All values below are estimates from a machine-learned model of what the named method would give, not calculations or measurements. Some random noise has been added.

Within surrogate HSE, the pair binding energy for neutral defects (isolated defects minus complex) for substitutional Te on the O site complexed with interstitial B in tetragonal germanium dioxide comes to about -1.4 eV.
Based on surrogate HSE, the complex binding energy (positive means attraction) for neutral defects for a C_O-Ni_Ti pair in rutile TiO2 (P42/mnm) is estimated at 2.5 eV.
With surrogate HSE, the Eb (> 0 is attractive) for neutral defects for Fe on Ge's site next to interstitial Fe in rutile GeO2 (P42/mnm) is 3.8 eV.
We consider Br on O's site next to interstitial Fe in anatase TiO2 (I41/amd), for which the surrogate HSE Eb (> 0 is attractive) for neutral defects is about -0.31 eV.
Question: For Sb on Ge's site next to interstitial vanadium in rutile GeO2 (P42/mnm), what is the binding energy of the complex (> 0 is attractive) for neutral defects in surrogate HSE? Answer: -0.32 eV.
According to surrogate HSE, the E_bind for neutral defects (positive means attraction) for the Tiᵢ–Ptᵢ center in rhombohedral lanthanum aluminate equals 1.0 eV.
The short answer is that the surrogate HSE pairing energy for neutral defects (isolated defects minus complex) for As on La's site next to Br on O's site in hexagonal La2O3 (P-3m1) is -0.6 eV.
In the case of the Hf–Ge complex (Hf_i–Ge_C) in diamond (carbon), the association energy (neutral defects, positive = bound) from surrogate HSE is 1.73 eV.
Surrogate HSE puts the pair binding energy for neutral pair from neutral constituents (positive if bound) for S on P's site next to interstitial Mn in zinc-blende InP (F-43m) at 0.60 eV.
What does surrogate HSE give for the E_b (positive if bound) for neutral defects of a vanadium atom occupying an aluminum lattice site next to the palladium interstitial in θ-aluminium oxide (C2/m)? about 1.9 eV.
Q: What is the surrogate HSE association energy (positive = bound) for neutral defects for Ti on Al's site next to Ti on Al's site in wurtzite AlN (P63mc)? A: 0.8 eV.
Estimated binding energy (positive if they attract) (between neutral defects) for a defect pair of a Br-for-As substitution and a Sb-for-As substitution in gallium monoarsenide (surrogate HSE): about 0.2 eV.
